Estimates, from a fitted model

Table. ML-estimated elastic constant C12 [GPa].
B0.5Bi0.5 = 55
Cu0.8Au0.2 = 127
Si7Ge = 55
Ti0.87V0.13 = 90
Lu2CIN3 = 58
LaTi9Ge4 = 85
TlCuF3 = 37.0
Eu4Mg3B6O18 = 78